Approximate values from a learned model (not calculations):

Q: What does ML-r2SCAN+rVV10 give for the (01-15) surface of Ag6OsCl12 (R-3)?
A: The work function φ is 6.32 eV.

Task: estimate the ML-r²SCAN result for a (110)-oriented surface of tetragonal PbCa₃ (P-4m2).
Answer: work function φ 2.64 eV